Estimates for ideal, clean interfaces

| Formula | Method | Remark | Work of separation per unit area [J/m2] |
|---|---|---|---|
| film of CuAl(10-1) on AgLaOS(001) | surrogate r2SCAN+rVV10 | this method failed a lab check: work of separation | 2.1 |
| Fm-3m Co2MnAl(100) on Cmcm HfSi2(010) | surrogate r2SCAN+rVV10 | - | 4.4 |
| film of V8N(110) on PbS(100) | surrogate r2SCAN+rVV10 | this method failed a lab check: work of separation | 3.1 |
| P4/nmm PaAs2(001) on Pm-3m PbTiO3(100) | surrogate r2SCAN+rVV10 | this method failed a lab check: work of separation | 1.3 |